Approximate values from a learned model (not first-principles results)

- Y₆WO₁₂(101̄1) with a tin monoxide (001) overlayer: ML-r2SCAN+rVV10 (remark: this method failed a lab check) work of separation (WoS) 0.57 J/m^2
- CaMg₂Bi₂(0001) with a Hf₅Al₃N(101̄0) overlayer: ML-r2SCAN+rVV10 (remark: this method failed a lab check) work of separation (WoS) 1.40 J/m^2
- Fm-3m HgF2(110) on Pnma SrNbO3(100): ML-r2SCAN+rVV10 (remark: this method failed a lab check) work of separation (WoS) 3.53 J/m^2
- Pnma AlO2H(100) on Fd-3m Ge(100): ML-r2SCAN+rVV10 (remark: this method failed a lab check) work of separation (WoS) 0.43 J/m^2
- germanium difluoride (101) with a MgPd(110) overlayer: ML-r2SCAN+rVV10 (remark: this method failed a lab check) work of separation (WoS) 0.95 J/m^2
- I-43d Sc4C3(100) on Pmc21 AlInN2(010) [wurtzite (10-10)]: ML-r2SCAN+rVV10 (remark: this method failed a lab check) work of separation (WoS) 2.67 J/m^2
- hexagonal silicon nitride (112̄0) with a ScNi₂(110) overlayer: ML-r2SCAN+rVV10 (remark: this method failed a lab check) work of separation (WoS) 3.58 J/m^2
- P213 RuSi(100) on F-43m AlSb(110): ML-r2SCAN+rVV10 (remark: this method failed a lab check) work of separation (WoS) 1.98 J/m^2
- Fm-3m HoS(100) on P42/mnm SnO2(101), fit 2: ML-r2SCAN+rVV10 (remark: this method failed a lab check) work of separation (WoS) 3.28 J/m^2
- MgB₉N(0001) with a rhodium(III) oxide (100) overlayer: ML-r2SCAN+rVV10 (remark: this method failed a lab check) work of separation (WoS) 3.64 J/m^2
- SrP(101̄0) with a copper gallium telluride (110) overlayer, lattice match 2: ML-r2SCAN+rVV10 (remark: this method failed a lab check) work of separation (WoS) 1.07 J/m^2
- P-3m1 MgI2(0001) on R-3m KHoS2(0001): ML-r2SCAN+rVV10 (remark: this method failed a lab check) work of separation (WoS) 0.14 J/m^2
- bismuth indate (110) with a bismuth telluride (0001) overlayer: ML-r2SCAN+rVV10 (remark: this method failed a lab check) work of separation (WoS) 0.27 J/m^2
- YCu₅(112̄1) with a calcium tungstate (101) overlayer: ML-r2SCAN+rVV10 (remark: this method failed a lab check) work of separation (WoS) 1.23 J/m^2
- InGaO₃(0001) with an erbium arsenide (100) overlayer: ML-r2SCAN+rVV10 (remark: this method failed a lab check) work of separation (WoS) 1.33 J/m^2
- perovskite calcium stannate (010) with an aluminum(100) overlayer: ML-r2SCAN+rVV10 (remark: this method failed a lab check) work of separation (WoS) 2.45 J/m^2
- lithium niobite (0001) with a bismuth tantalate (010) overlayer: ML-r2SCAN+rVV10 (remark: this method failed a lab check) work of separation (WoS) 1.86 J/m^2
- Fdd2 Y3Ge5(010) on P63mc BeS(11-20): ML-r2SCAN+rVV10 (remark: this method failed a lab check) work of separation (WoS) 0.65 J/m^2
- tetragonal germanium(100) with a molybdenum diselenide (0001) overlayer: ML-r2SCAN+rVV10 (remark: this method failed a lab check) work of separation (WoS) 0.42 J/m^2
- zinc fluoride (110) with an actinium(110) overlayer: ML-r2SCAN+rVV10 (remark: this method failed a lab check) work of separation (WoS) 2.23 J/m^2
- SrAg₅(0001) with a copper germanide (001) overlayer: ML-r2SCAN+rVV10 (remark: this method failed a lab check) work of separation (WoS) 2.09 J/m^2
- copper indium diselenide (101) with a Mo₃Ge(110) overlayer: ML-r2SCAN+rVV10 (remark: this method failed a lab check) work of separation (WoS) 2.83 J/m^2
- copper indium diselenide (110) with a NbRu(101) overlayer: ML-r2SCAN+rVV10 (remark: this method failed a lab check) work of separation (WoS) 2.22 J/m^2
- scandium monosilicide (001) with a molybdenum disilicide (110) overlayer: ML-r2SCAN+rVV10 (remark: this method failed a lab check) work of separation (WoS) 2.66 J/m^2
- Ca₄Bi₂O(001) with a TbZn(110) overlayer: ML-r2SCAN+rVV10 (remark: this method failed a lab check) work of separation (WoS) 1.02 J/m^2
- cobalt(II) fluoride (100) with a cadmium silicon arsenide (110) overlayer: ML-r2SCAN+rVV10 (remark: this method failed a lab check) work of separation (WoS) 0.76 J/m^2
- P42/mnm MgH2(110) on F-43m YPtSb(110), fit 3: ML-r2SCAN+rVV10 (remark: this method failed a lab check) work of separation (WoS) 1.10 J/m^2
- silver metagermanate (001) with an AgIn₅Se₈(001) overlayer: ML-r2SCAN+rVV10 (remark: this method failed a lab check) work of separation (WoS) 0.86 J/m^2
- potassium telluride (110) with a scandium digermanide (010) overlayer: ML-r2SCAN+rVV10 (remark: this method failed a lab check) work of separation (WoS) 0.67 J/m^2
- bismuth silicon oxide (110) with a scandium monosulfide (100) overlayer: ML-r2SCAN+rVV10 (remark: this method failed a lab check) work of separation (WoS) 1.56 J/m^2
- Al₆WO₁₂(0001) [R3̄] with a SrGa₄O₇(100) overlayer: ML-r2SCAN+rVV10 (remark: this method failed a lab check) work of separation (WoS) 2.04 J/m^2
- Sr₂ZnN₂(001) with a TbHg(111) overlayer: ML-r2SCAN+rVV10 (remark: this method failed a lab check) work of separation (WoS) 1.72 J/m^2